Calculated results with some random noise added

Q: What does approximate HSE06 give for N in place of one O atom paired with Sn on the Si site in alpha-quartz SiO2 in P3221?
A: The complex binding energy for total charge 0 is 0.03 eV.

Q: What does approximate HSE06 give for a complex of tantalum in place of one tungsten atom and a tungsten vacancy in 2H-WSe2?
A: The binding energy (positive if they attract) (Ta_W(-1) + v_W(-1) → Ta_W–v_W(-2)) is -0.43 eV.

Task: estimate the approximate HSE06 result for the Sn_Ga-N_i pair in wurtzite GaN.
Answer: binding energy of the complex formed via Sn_Ga(+1) + N_i(0) → Sn_Ga–N_i(+1) -0.16 eV

Q: What does approximate HSE06 give for a complex of Ti on the Hf sublattice and the Mg-on-Hf substitution at nearest-neighbour separation in monoclinic HfO2 in P21/c?
A: The complex binding energy, Mg_Hf(-2) + Ti_Hf(0) → Mg_Hf–Ti_Hf(-2) is 0.47 eV.

Task: estimate the approximate HSE06 result for Zn replacing an In atom next to a vacant In site in zinc-blende InP in F-43m (remark: Zn_In–v_In(0) can rearrange into a lower defect; the host may rearrange around Zn_In–v_In(0); Zn_In–v_In can rearrange into a lower defect; v_In(0) can rearrange into a lower defect; the host may rearrange around v_In(0); v_In can rearrange into a lower defect).
Answer: neutral complex dissociation energy 1.99 eV

Task: estimate the approximate HSE06 result for Si occupying one Sc site directly beside interstitial H in cubic Sc2O3.
Answer: binding energy associated with Si_Sc(+1) + H_i(-1) → Si_Sc–H_i(0) 0.45 eV

Task: estimate the approximate HSE06 result for an arsenic atom occupying a silicon site beside an arsenic atom occupying a silicon site in zinc-blende SiGe in F-43m (an ordered alloy) (remark: As_Si–As_Si can rearrange into a lower defect).
Answer: neutral binding energy -0.23 eV

Q: What does approximate HSE06 give for S on O's site next to interstitial Li in β-Ga2O3?
A: The charge-conserving binding energy for S_O(0) + Li_i(+1) → S_O–Li_i(+1) is -0.11 eV.

Q: What does approximate HSE06 give for a complex of the Ti_Al substitutional defect and the O_N substitutional defect at nearest-neighbour separation in wurtzite AlN in P63mc?
A: The pair binding energy (O_N(0) + Ti_Al(-1) → O_N–Ti_Al(-1)) is 1.29 eV.

Q: What does approximate HSE06 give for a nearest-neighbor pair of Cl replacing an O atom and substitutional Al on the Zn sublattice in wurtzite ZnO?
A: The binding energy evaluated at the conduction band's bottom is -0.87 eV.

Task: estimate the approximate HSE06 result for La on Hf's site next to Si on Hf's site in Hf0.5Zr0.5O2 in hafnia's polar orthorhombic form, with Hf and Zr in alternate (001) planes (remark: the host may rearrange around La_Hf–Si_Hf(+2); the host may rearrange around La_Hf(+1)).
Answer: defect-pair binding energy for La_Hf(+1) + Si_Hf(+1) → La_Hf–Si_Hf(+2) 0.49 eV

Q: What does approximate HSE06 give for calcium at an yttrium site paired with zirconium on the yttrium site in cubic Y2O3?
A: The association energy for Ca_Y(-1) + Zr_Y(-1) → Ca_Y–Zr_Y(-2) is -0.36 eV.